Machine-learning estimates for materials that may not exist

CuCrHfS4 (space group Imma) / ML-r²SCAN and r²SCAN+rVV10 / high-frequency relative permittivity: 10.5
LiAlW2N4 (space group Pnnm) / ML-r²SCAN / r2SCAN-calculated ε_inf: 10.7
Zn3Sn2HgTe8 (space group I-4) / ML-r²SCAN / r2SCAN-calculated ε_inf: 10.4
Na2MnO3 (space group C2/m) / ML-HSE06 / high-frequency relative permittivity: 4.27